## Co4Pd9 [P1]
ML-r²SCAN, quasi-harmonic to first order results
mean linear thermal expansion coefficient at 300 K from r2SCAN: 13.2 ppm/°C

## gadolinium borate [R-3c]
ML-r²SCAN, quasi-harmonic to first order results
mean linear thermal expansion coefficient at 300 K from r2SCAN: 3.9 ppm/°C